Approximate values from a learned model for real and hypothetical materials (not calculations):

Calculations on amorphous 50SiO2-37HfO2-13TiO2 (mol%) with ML-r²SCAN+rVV10 (remark: a learned potential made the glass) yield a density (d) of 4.9 g/cm³.
With ML-r²SCAN+rVV10, we obtain for nickel monoaluminide (110) on top of tantalum hemicarbide (0001) (remark: this method failed a lab check) an interfacial cleavage energy of 4.5 J m-2.